Estimates from a network trained on simulations:

When BaPbSe3 (P212121) is calculated with ML-hybrid DFT (HSE06), the predicted energy band gap is 0.99 eV.
When the (20-1) surface of LaThSiO4N (P21/c) is calculated with ML-DFT (r2SCAN), the surface formation energy is 1.09 J/m².